Surrogate-model predictions

Crystal	Space group	Case	Method	Remark	Result
wurtzite gallium mononitride	P6₃mc	Li_{Ga}–Va_{Ga} complex	surrogate HSE06	shallow levels aren't counted	charge-state transition level (2−/3−) referenced to the VBM 2.37 eV
monoclinic hafnium(IV) oxide	P2₁/c	Ti_{Hf}–Coᵢ complex	estimated HSE06	-	pair binding energy for neutral defects (positive means attraction) 1.06 eV
alpha-quartz SiO2	P3221	Li on Si's site next to P on Si's site	estimated HSE06	shallow levels aren't counted	charge-state transition level (0/−) referenced to the VBM 2.85 eV
2H-tungsten(IV) sulfide	-	P_{W}–Crᵢ complex	estimated HSE06	shallow levels aren't counted	charge-state transition level (+/0) referenced to the VBM 1.2 eV